Estimates, from a fitted model

For each compound: ML-estimated energy gap [eV]; ML-estimated Debye temperature Θ_D [K]
LiCaAs (F4̄3m, cubic): 1.7, 390
CaZn₀.₉₄Co₀.₀₆SO: 3.3, 364
NdBi₅CoTe₁₀: 0.10, 168
ZnLi0.4P1.6: 1.5, 394
K₃Bi₆ClO₁₀: 2.9, 197
Cu₃Sb₂AsSe₁₁: 1.0, 188
As₀.₀₃P₀.₉₇: 0.49, 303
Cs₄P₃BiS₇: 2.1, 142
SrCuScTe₃: 1.0, 198
Bi₀.₃₈Sb₁.₆₂Se₃: 1.0, 176
SrK₄Cr₃O₁₂: 2.6, 292
FeSe0.2As1.8: 0.13, 460
Ce₂Te₃MoO₁₂: 2.8, 303
Ho₀.₃₁Yb₀.₆₉VO₄: 3.6, 421
PbAsO₃: 3.5, 246
K₂Ir₃S₆ (Pca2₁, orthorhombic): 1.1, 232